ML estimates for materials that may not exist (not simulated directly):

AgInSeS [I2₁2₁2₁], point defect Sᵢ
functional: an ML model of the study of a defect (r²SCAN+rVV10, against HSE06's band edges)
remark: further charges may be stable
defect formation energy E_f (E_F at midgap, most favorable chemical potentials): 1.37 eV